ML-DFT-r2SCAN predicts that the (312) surface plane of ytterbium terbium oxide (Yb$_{2}$TbO$_{2}$) (#63) has a surface energy γ of 0.94 J/m2.
ML-RPBE gives the (21$\bar{3}$1) surface plane of calcium rhodium antimonide (Ca$_{6}$RhSb$_{2}$) (#189) a RPBE ΔE$_{ads}$(*H) of -0.77 eV.